ML-HSE predicts that a vacant Ag site (Va_Ag) in CoGaAg₂Se₄ [I4̄] (remark: further charges may be stable) has a (0/-) thermodynamic transition level above the valence band edge of 0.07 eV. ML-r2SCAN+rVV10 with HSE06 band edges predicts that the Cu₃Au(111)/arsenene monolayer contact (remark: this method failed a lab check) has an n-SBH of 0.66 eV. ML-r²SCAN predicts that CoHfP [Pnma] (remark: without LO-TO splitting) has a top zone-centre optical mode of 392 cm^-1. ML-r2SCAN+rVV10 gives SnHfSe₄ [C2/m] a predicted energy gap of 0.00 eV. an ML model of a dielectric-dependent hybrid + spin-orbit coupling predicts that the interface of K₀.₅Na₀.₅SbO₃ with PbTiO₃, pseudomorphic on LaGa₀.₂₅In₀.₇₅O₃(001) (remark: this method failed a lab check) has a hole barrier from K₀.₅Na₀.₅SbO₃ into PbTiO₃ of -1.41 eV. ML-r2SCAN with HSE06 band edges predicts that a vacant Ag site (Va_Ag) in Ga₂Ag₂SeO₃ [C2] (remark: further charges may be stable) has a (0/-) thermodynamic transition level above the valence band edge of 0.51 eV. an ML model of the study of adsorption in HSE06+D4 (starting from r2SCAN's structures) gives a (310) slab of HfCeO₄ [I4₁/amd] a H adsorption energy (HSE06+D4) of -1.27 eV. ML-r²SCAN predicts that Gd2CF2 [P-3m1] has an electron effective mass m* of 0.54 m_0. ML-r²SCAN predicts that Na2B4O7 [I41cd] (at 300 K) has a phonon thermal conductivity of the isotopically pure crystal of 1.98 W m-1 K-1. ML-r2SCAN+rVV10 with HSE06 band edges predicts that a film of wurtzite-stannite Cu₂MgSiS₄(010) on cubic CdTe(110) has a hole barrier from Cu₂MgSiS₄ into CdTe of -0.33 eV. ML-r²SCAN predicts that a pair of La_Zn and Zn_La antisite defects in ZnLa₃O [Pm3̄m] (charge: 0) has an energy cost of swapping two nearby atoms of 2.92 eV. ML-GGA-PBEsol gives a (0001) slab of Pb₃Y₆N₄ [P6̄m2] a surface energy σ of 0.37 J m⁻².